The numbers that follow are not calculations or measurements: all are machine-learned estimates of what the specified method would give. Some random noise has been added.

ML-predicted DFT (r2SCAN) predicts the bulk-to-interface segregation energy for the Sc/Ge(100) heterointerface hosting aluminum on the Ge sublattice (remark: an idealized interface) to be about -1.1 eV.
For the relaxed separation work of the W(110)/WSi₂(110) junction incorporating 8.5 atoms of zirconium per square nanometre (remark: this method has passed no lab check, and failed one on pairs that react), ML-predicted r²SCAN+rVV10 yields 3.88 J m⁻².
Method: ML-predicted hybrid DFT (HSE06); property: pair binding energy (neutral pair from neutral constituents, energy cost of separating the pair); structure: interstitial C next to an Au substitutional (C$_{\mathrm{i}}$–Au$_{\mathrm{Si}}$) in diamond cubic Si (#227); value: 0.8 eV.
What does ML-predicted hybrid DFT (HSE06) give for the binding energy of the complex for neutral defects (> 0 is attractive) of the Co$_{i}$-La$_{Ge}$ associate in α-germanium? 2.1 eV.
Checked the ML-predicted DFT (r2SCAN) interface segregation energy for the Cl_i defect at the boundary between SiGe(100) and a film of a-Hf₀.₉Si₀.₁O₁.₄₅N₀.₃₆ (remark: an idealized interface; a learned potential made the glass) and got -4.46 eV.
The ML-predicted hybrid DFT (HSE06) value of the complex binding energy for neutral defects (positive means attraction) for an aluminum–lithium defect pair (Al_C–Li_i) in cubic diamond (C) is about 4.4 eV.
If ML-predicted DFT (r2SCAN) is used for the interface between Cu(111) and VB(101) containing 8.9e14 atoms/cm² of sulfur (remark: not checked against measurements), the resulting separation energy per unit area (after relaxation, impurity kept on the side that minimizes the energy) is about 0.7 J m⁻².
For a system consisting of an interstitial gold atom placed at the Rh-on-Si(100) interface (remark: an idealized interface), the ML-predicted DFT (r2SCAN) interfacial segregation energy is -2.23 eV.
ML-predicted hybrid DFT (HSE06) | C on As's site next to Sc on Ga's site in CuAu-I ordered InGaAs2 (P-4m2, an ordered alloy) | complex binding energy (neutral pair from neutral constituents, positive if bound) | 0.7 eV
Next is the N_{i}-v_{Al} complex in 2H-AlN, where ML-predicted hybrid DFT (HSE06) puts the binding energy E_b (neutral pair from neutral constituents, isolated defects minus complex) at 4.62 eV.
The work of separation (relaxed separated slabs minus the joined interface, per unit area, with the impurity on its preferred side) for Al(111) on SnO₂(110) with nitrogen at a dose of 1.2e15 cm^-2 trapped beneath the film (remark: not checked against measurements), according to ML-predicted DFT (r2SCAN), is about 2.1 J m⁻².
With the ML-predicted hybrid DFT (HSE06) functional, the binding energy (positive if they attract) (between neutral defects) for Co on Si's site next to interstitial Pt in diamond cubic Si (Fd-3m) works out to about 1.6 eV.
Checked the ML-predicted hybrid DFT (HSE06) association energy (neutral pair from neutral constituents, positive = bound) for a substitutional yttrium dopant adjacent to a substitutional hafnium dopant in silicon-I and got 2.5 eV.
The attachment energy (one extra neutral interstitial joining a neutral cluster, positive if bound) for a monovacancy with four N substituted in its first shell in Si-I with interstitial nitrogen attached, according to ML-predicted hybrid DFT (HSE06), is 1.7 eV.
For the E_bind (positive means attraction) for neutral defects of the antimony–zirconium complex (Sb(Ge)–Zr(i)) in diamond-cubic Ge, ML-predicted hybrid DFT (HSE06) yields about 0.71 eV.
